Learned estimates of DFT results for known or invented materials:

Cu2Sb on InGaP2(110) | ML-r²SCAN | interface energy: 0.58 J/m^2
ordered Hf₁.₅Ti₀.₅Pd [P4mm] | ML-r²SCAN | elastic shear modulus: 58 GPa